ML-DFT-r2SCAN predicts that a (102)-oriented surface of BeAl2GeN4 [I-42m, tetragonal] has an E_surf of 2.46 J m⁻².
ML-DFT-r2SCAN predicts that a (01-1)-oriented surface of KMg11Ba8S4 [P1, triclinic] has an E_surf of 0.42 J m⁻².
ML-DFT-r2SCAN predicts that a (152)-oriented surface of Cr5C2 [C2/m, monoclinic] has an E_surf of 2.43 J m⁻².
ML-DFT-r2SCAN gives the (110) surface of MgRh2O4 [P4122] an E_surf of 1.71 J m⁻².
ML-DFT-r2SCAN predicts that a (111)-oriented surface of Mn2FeNi [Fm-3m, cubic] has an E_surf of 2.19 J m⁻².
ML-DFT-r2SCAN gives the (10-10) surface of Ba3MgNb2O9 [P-3m1] an E_surf of 1.15 J m⁻².
ML-r2SCAN+rVV10 gives a (11-1)-oriented surface of PoTeSn [P2_1/m, monoclinic] an E_surf of 0.30 J m⁻².
ML-DFT-PBEsol gives a (110)-oriented surface of Fe4MoSe4 [I4/m, tetragonal] an E_surf of 0.43 J m⁻².